crystal  symmetry  system  method  remark  (0/1−) defect level above the top of the valence band [eV]
CuScS2  P3m1  F on S's site  ML-r2SCAN with HSE06 band edges  further charges may be stable  1.90
ErCuS2  Pnma  Ni on Cu's site  ML-HSE06 hybrid DFT  further charges may be stable; 4f levels left out  1.94
GaIr2Ta2Sb  I-42d  C_Sb  ML-HSE06 hybrid DFT  further charges may be stable  0.46
InP (indium phosphide)  F-43m  Ga_In  ML-r2SCAN+rVV10 with HSE06 band edges  further charges may be stable  1.87
InBiBa2S5  Cmc21  Sn_Bi  ML-HSE06 hybrid DFT  further charges may be stable  1.31
BaZrO3 (barium zirconate)  R-3c  vanadium-for-zirconium substitution  ML-r2SCAN with HSE06 band edges  further charges may be stable  2.95
stannite-type CdCu2GeTe4  -  Sb_Ge  ML-HSE06 hybrid DFT  further charges may be stable  0.72
SnRh2MgO6  R3  Cl_O  ML-DD-RSH-CAM  further charges may be stable  3.33
SrSHI  Pnma  Va_I  ML-HSE06 hybrid DFT  further charges may be stable  4.25
ordered In0.5Ga0.5P  R3m  Th_P  ML-r2SCAN with HSE06 band edges  further charges may be stable  1.02
HgGa4Sb7Se6S  R3m  C_Sb  ML-HSE06 hybrid DFT  further charges may be stable  0.06
VS5P  P4/n  Ti_V  ML-HSE06 hybrid DFT  further charges may be stable  0.61
BaB2O4 (BBO)  P21/c  B_i  ML-HSE06 hybrid DFT  further charges may be stable  5.08
Be2SnGeAs4  I-4  Sc on Ge's site  ML-HSE06 hybrid DFT  further charges may be stable  0.04
ZnSiAsP  Cc  Li_Zn  ML-r2SCAN with HSE06 band edges  further charges may be stable  0.02
ordered Mg0.75Zn0.25O  P-43m  Ir_Mg  ML-r2SCAN with HSE06 band edges  further charges may be stable  4.16
AlMgPO  P2  Ni_Al  ML-HSE06 hybrid DFT  further charges may be stable  0.84
ordered Ga1.75Al0.25O3  P-1  C_O  ML-HSE06 hybrid DFT  further charges may be stable  2.83
ZnLaAsO  P4/nmm  Na_Zn  ML-HSE06 hybrid DFT  further charges may be stable  0.00
ScAgCaS3  Cmcm  Si_Sc  ML-DD-RSH-CAM  further charges may be stable  1.97
NbAgLi2S4  Pmn21  Li_Ag  ML-HSE06 hybrid DFT  further charges may be stable  2.75
Mg3Se2S  Cc  Ca_Mg  ML-r2SCAN+rVV10 with HSE06 band edges  further charges may be stable  4.23
Bi2YK3Te6  C2/m  O_Bi  ML-r2SCAN+rVV10 with HSE06 band edges  further charges may be stable  0.56
ordered In2Se0.5S2.5  P3m1  S_i  ML-r2SCAN+rVV10 with HSE06 band edges  further charges may be stable  1.50